Machine-learning estimates, not calculations

formula & space group & case & method & result \\
\hline
4H-silicon carbide & P63mc, No. 186 & N_Si–Ti_Si center & surrogate hybrid DFT (HSE06) & complex binding energy for N_Si⁰ + Ti_Si⁰ → (N_Si–Ti_Si)⁰ (isolated defects minus complex) 0.45 eV \\
m-hafnium oxide & - & Be_Hf–Sc_Hf center & ML-estimated hybrid DFT (HSE06) & complex binding energy for Be_Hf⁰ + Sc_Hf⁻ → (Be_Hf–Sc_Hf)⁻ (isolated defects minus complex) 0.6 eV \\